To the reader: each result here is what a machine-learned model estimates the named functional would give, not a calculation or measurement. Some random noise has been added.

The segregation energy (negative when the best interface site is more stable than a site inside the semiconductor) that ML-estimated r²SCAN assigns to one S atom in place of a host Si atom located at the Si(001)/Cr (bcc) boundary (remark: an idealized interface) is -2.00 eV.
Note on substitutional Se located at the Si(111)/ErBi boundary (remark: an idealized interface): dopant segregation energy with ML-estimated r²SCAN is -2.7 eV.
For the N_i defect at the interface of Si(001) with an overlayer of Lu$_{5}$Si$_{3}$ (remark: an idealized interface), the segregation energy (negative when the best interface site is more stable than a site inside the semiconductor) expected from ML-estimated r²SCAN is -2.3 eV.
Our ML-estimated r²SCAN estimate of the dopant segregation energy for interstitial Fe placed at the Mg-on-Si(110) interface (remark: an idealized interface) is -1.2 eV.
For the Pd interstitial at the interface of Si(110) with an overlayer of La (remark: an idealized interface), ML-estimated r²SCAN gives the segregation energy (energy change on moving the dopant from inside the semiconductor to its most stable interface site) as -2.1 eV.
With the ML-estimated r²SCAN functional, the minimum segregation energy (interface minus semiconductor interior, at the most favourable site) for Bi on a host lattice site at an interface site in the Os/Si(111) stack (remark: an idealized interface) works out to -0.5 eV.
In the case of the Cr_i defect at the junction of Y (hcp) and Si(111) (remark: an idealized interface), the interfacial dopant segregation energy from ML-estimated r²SCAN is -1.05 eV.
Applied to the Rh/SiGe(001) interface with one B atom in an interstitial position (remark: an idealized interface), ML-estimated r²SCAN gives the interfacial segregation energy (energy at the preferred interface site, taking the semiconductor interior as zero) as -3.9 eV.
We consider substitutional In at the interface that Si(001) forms with W (remark: an idealized interface), for which the ML-estimated r²SCAN interfacial segregation energy (energy at the preferred interface site, taking the semiconductor interior as zero) is -1.1 eV.
The short answer is that the ML-estimated r²SCAN interface segregation energy (referenced to the dopant inside the semiconductor, negative if the best interface site attracts it) for a single P atom replacing Si at the Si(001) face beneath a layer of PdGe (remark: an idealized interface) is -1.0 eV.
Density functional theory with ML-estimated r²SCAN puts the minimum segregation energy (interface minus semiconductor interior, at the most favourable site) for the Ru interstitial where CuSe$_{2}$ (relaxed from COD 4105298) meets Si(001) (remark: an idealized interface) at about -1.2 eV.
